Surrogate-model predictions

Compound	Functional	Remark	Ideal work of separation (W<sub>sep</sub>) [J m-2]
Ga(100) [Cmce]/TaGe<sub>2</sub>(0001) [P6<sub>2</sub>22] interface	ML-predicted r²SCAN+rVV10	-	1.9
TaIr<sub>3</sub>(110) [Pm-3m]/TlErS<sub>2</sub>(0001) [R-3m] interface	ML-predicted r²SCAN+rVV10	this method failed a lab check: work of separation	1.3
NaCl(100) [Fm-3m]/AgLaOS(102) [P4/nmm] interface	ML-predicted r²SCAN+rVV10	-	0.7
MoO<sub>2</sub>(101) [P4<sub>2</sub>/mnm]/La<sub>2</sub>Pd<sub>2</sub>O<sub>5</sub>(110) [P4<sub>2</sub>/m] interface	ML-predicted r²SCAN+rVV10	this method failed a lab check: work of separation	1.9
Fm-3m TbAs(100) on Pm-3n V3Sb(110)	ML-predicted r²SCAN+rVV10	-	3